Surrogate-model predictions

1. CuAl₂(110)/MnBi(101̄0) stack: estimated r2SCAN+rVV10 work of separation W_sep 1.3 J/m^2